Learned estimates of DFT results for real and hypothetical materials (not first-principles results)

When Ca5Mg6In3Sn6 (P4mm) is calculated with ML-DFT (r2SCAN), the shear elastic modulus is 26.0 GPa.